Surrogate-model predictions

Al<sub>2</sub>O<sub>3</sub>(0001) [R-3c] on a MgPdF<sub>6</sub>(0001) [R-3] substrate
functional: ML-estimated r²SCAN+rVV10
interface separation energy: 1.29 J m-2

Ta<sub>2</sub>N(10-10) [P-31m] on a KrF<sub>2</sub>(101) [I4/mmm] substrate
functional: ML-estimated r²SCAN+rVV10
remark: this method failed a lab check: work of separation
interface separation energy: 6.97 J m-2

interface between Ce(111) and fluorite-type SrF<sub>2</sub>(110)
functional: ML-estimated r²SCAN+rVV10
remark: this method failed a lab check: a work of adhesion's change between two substrates
work of interfacial separation per unit area: 0.8 J m-2

Bi<sub>2</sub>TeO<sub>5</sub>(100) [Aem2] on a ZnS(100) [F-43m] substrate
functional: ML-estimated r²SCAN+rVV10
interface separation energy: 0.68 J m-2

P63/mmc MnAs(10-11) on P-3m1 CaMg2As2(0001)
functional: ML-estimated r²SCAN+rVV10
remark: this method failed a lab check: work of separation
interface separation energy: 1.09 J m-2

Ti<sub>5</sub>Si<sub>3</sub>(10-11) [P6<sub>3</sub>/mcm] on a NbRu(101) [P4/mmm] substrate
functional: ML-estimated r²SCAN+rVV10
interface separation energy: 4.26 J m-2

CuAl(001) [C2/m] on a Ba<sub>2</sub>CaWO<sub>6</sub>(110) [I4/m] substrate
functional: ML-estimated r²SCAN+rVV10
remark: this method failed a lab check: work of separation
interface separation energy: 1.56 J m-2

P63mc MoN(11-20) on Cm ScAl3N4(010) [wurtzite (11-20)]
functional: ML-estimated r²SCAN+rVV10
remark: this method failed a lab check: work of separation
interface separation energy: 2.84 J m-2

P4/mmm NbIr(101) on F-43m AlSb(110)
functional: ML-estimated r²SCAN+rVV10
remark: this method failed a lab check: work of separation
interface separation energy: 2.2 J m-2

Ti<sub>3</sub>Al(0001) [P6<sub>3</sub>/mmc] on a V(100) [Im-3m] substrate
functional: ML-estimated r²SCAN+rVV10
interface separation energy: 3.95 J m-2

MgV<sub>2</sub>O<sub>6</sub>(001) [C2/m] on a SrZn<sub>2</sub>P<sub>2</sub>(10-11) [P-3m1] substrate
functional: ML-estimated r²SCAN+rVV10
interface separation energy: 0.62 J m-2

LaS(100) [Fm-3m] on a Zr<sub>5</sub>Al<sub>3</sub>C(10-10) [P6<sub>3</sub>/mcm] substrate
functional: ML-estimated r²SCAN+rVV10
interface separation energy: 1.5 J m-2

Fm-3m NdTe(100) on Cmcm Nb2B3(010)
functional: ML-estimated r²SCAN+rVV10
interface separation energy: 2.15 J m-2

YSi(010) [Cmcm] on an Ag<sub>3</sub>AsSe<sub>3</sub>(11-20) [R3c] substrate
functional: ML-estimated r²SCAN+rVV10
remark: this method failed a lab check: work of separation
interface separation energy: 1.88 J m-2

KAs(010) [P2<sub>1</sub>2<sub>1</sub>2<sub>1</sub>] on an Ag<sub>2</sub>GeS<sub>3</sub>(010) [Cmc2<sub>1</sub>] substrate
functional: ML-estimated r²SCAN+rVV10
interface separation energy: 0.58 J m-2

V<sub>3</sub>B<sub>4</sub>(001) [Immm] on a PrN(100) [Fm-3m] substrate
functional: ML-estimated r²SCAN+rVV10
remark: this method failed a lab check: work of separation
interface separation energy: 2.36 J m-2

CuZn(110) on MgWO4(−111) (wolframite structure)
functional: ML-estimated r²SCAN+rVV10
remark: this method failed a lab check: a work of adhesion's change between two substrates
work of interfacial separation per unit area: 0.74 J m-2

CoAl(111) [Pm-3m] on a Gd<sub>3</sub>BiO<sub>3</sub>(20-1) [C2/m] substrate
functional: ML-estimated r²SCAN+rVV10
remark: this method failed a lab check: work of separation
interface separation energy: 2.86 J m-2

Na<sub>3</sub>Sb(10-10) [P6<sub>3</sub>/mmc] on a GdGaO<sub>3</sub>(110) [Pnma] substrate
functional: ML-estimated r²SCAN+rVV10
interface separation energy: 0.99 J m-2

Hf<sub>3</sub>Si<sub>2</sub>(110) [P4/mbm] on a WTe<sub>2</sub>(001) [Pmn2<sub>1</sub>] substrate
functional: ML-estimated r²SCAN+rVV10
interface separation energy: 1.82 J m-2

Fm-3m Cu(100) on Pnnm OsP2(101)
functional: ML-estimated r²SCAN+rVV10
remark: this method failed a lab check: work of separation
interface separation energy: 2.92 J m-2

Pt(111) [Fm-3m] on a BaO<sub>2</sub>H<sub>2</sub>(001) [P2<sub>1</sub>/c] substrate
functional: ML-estimated r²SCAN+rVV10
remark: this method failed a lab check: work of separation
interface separation energy: 0.89 J m-2

Zr<sub>5</sub>Te<sub>6</sub>(10-11) [P-3m1] on an Os(10-10) [P6<sub>3</sub>/mmc] substrate
functional: ML-estimated r²SCAN+rVV10
interface separation energy: 2.57 J m-2

Pt<sub>3</sub>Te<sub>4</sub>(0001) [R-3m] on a RbAu(110) [Pm-3m] substrate
functional: ML-estimated r²SCAN+rVV10
remark: this method failed a lab check: work of separation
interface separation energy: 0.58 J m-2